Surrogate-model predictions

We ran ML-predicted HSE06 hybrid DFT on Na on Hf's site next to P on Hf's site in HfO2 in Pca21 (remark: shallow levels aren't counted) and found that its transition level ε(+1/0) measured from the VBM is 0.85 eV.